Predictions of a model fitted to DFT for known or invented materials

Calculations on the Fm3̄m CoSi₂(111)/Pm3̄m ZrRh₃(111) interface with ML-r2SCAN+rVV10 yield a work function difference (film minus the substrate) of 0.66 eV.
Calculations on the I4/m Ti₅Te₄(100)/I4/mcm CuAl₂(101) interface with ML-r2SCAN+rVV10 yield a work function difference (film minus the substrate) of -0.91 eV.
Calculations on the Pnnm Ti₂Se(100)/P6₃/mmc C(0001) interface with ML-r2SCAN+rVV10 yield a work function difference (film minus the substrate) of -0.33 eV.
Calculations on the Fm3̄m TaC(100)/P3̄m1 Zr₅Te₆(101̄1) interface with ML-r2SCAN+rVV10 yield a work function difference (film minus the substrate) of -0.30 eV.